# Learned estimates of DFT results for possibly hypothetical materials (not calculations)

According to ML-HSE06, BaBiIO₆Sr (Pc) has an estimated least direct gap of 3.19 eV.

According to ML-HSE06, C26H22CoN4O10 (P-1) has an estimated least direct gap of 3.05 eV.

At the ML-HSE06 level, PdH14ZnN11O7 (I41md) shows an estimated least direct gap of 3.00 eV.

At the ML-r2SCAN+rVV10 level, CsN₂O₁₁OsSi (P2₁) shows an estimated least direct gap of 1.21 eV.

According to ML-HSE06, Cl₄Li₂V (Cmmm) has an estimated least direct gap of 4.55 eV.

According to ML-HSE06, Na₂H₅C₆N₇ (C2/m) has an estimated least direct gap of 5.48 eV.

At the ML-HSE06 level, ordered GeSe₀.₈S₀.₂ (Cmc2₁) shows an estimated least direct gap of 1.52 eV.

At the ML-r2SCAN+rVV10 level, MgSe₅Si₂ (Cmcm) shows an estimated least direct gap of 2.04 eV.

According to ML-HSE06, H₆Re₂Th (Pnma) has an estimated least direct gap of 1.47 eV.

According to ML-HSE06, Br₂Ge₄H₂₄S₈ (P2/c) has an estimated least direct gap of 4.73 eV.

At the ML-GW (G₀W₀@r2SCAN) level, gadolinium oxyorthosilicate (Gd₂SiO₅) (C2/c) shows an estimated least direct gap of 7.19 eV.

At the ML-HSE06 level, Al₃K₉MnNa₂P₈Sn (I4/m) shows an estimated least direct gap of 1.47 eV.

According to ML-HSE06, Cu₂NiO₆Te (Pa-3) has an estimated least direct gap of 3.38 eV.

At the ML-HSE06 level, CaCs₂O₂ (Pbcn) shows an estimated least direct gap of 3.91 eV.

According to ML-r2SCAN, SrHfV2O8 (I-4m2) has an estimated least direct gap of 3.05 eV.

According to ML-r2SCAN+rVV10, Tl2YCdI6 (R3) has an estimated least direct gap of 2.20 eV.

At the ML-HSE06 level, ordered Mg₀.₂₅Zn₀.₇₅Te (I-42m) shows an estimated least direct gap of 2.44 eV.

At the ML-r2SCAN level, Cs2RuO2F4 (P-1) shows an estimated least direct gap of 1.43 eV.

At the ML-r2SCAN+rVV10 level, CH₆O₈P₂Pu (P2₁/c) shows an estimated least direct gap of 1.55 eV.

According to ML-HSE06, TbTe₄Tl (I-4c2) (remark: 4f levels left out) has an estimated least direct gap of 1.25 eV.

According to ML-r2SCAN, CdLi₂O₄Si (Pc) has an estimated least direct gap of 3.90 eV.

At the ML-HSE06 level, Ag₂GeHgTe₄ (I-4) shows an estimated least direct gap of 0.46 eV.

At the ML-r2SCAN+rVV10 level, F₂SSn (I-4m2) shows an estimated least direct gap of 2.11 eV.

At the ML-HSE06 level, KAg(SeH)2 (I4/m) shows an estimated least direct gap of 2.72 eV.

At the ML-r2SCAN+rVV10 level, C₆Cl₁₀Mn₃SrZn (Cmc2₁) shows an estimated least direct gap of 2.57 eV.

At the ML-HSE06 level, HgGaAlSiAs4 (P-421m) shows an estimated least direct gap of 1.27 eV.

At the ML-HSE06 level, GeMg₂N₄Si (Pmn2₁) shows an estimated least direct gap of 4.07 eV.

At the ML-r2SCAN+rVV10 level, GeN₂O₇ (P-1) shows an estimated least direct gap of 3.63 eV.

At the ML-HSE06 level, BaCaNp2Ni2Ag2F16 (C2) shows an estimated least direct gap of 3.44 eV.

At the ML-HSE06 level, Na2SnO4 (P2/c) shows an estimated least direct gap of 4.06 eV.

At the ML-r2SCAN level, barium platinate (BaPtO₃) (Pnma) shows an estimated least direct gap of 1.82 eV.

According to ML-HSE06, Pb3TeO4I2 (Amm2) has an estimated least direct gap of 2.98 eV.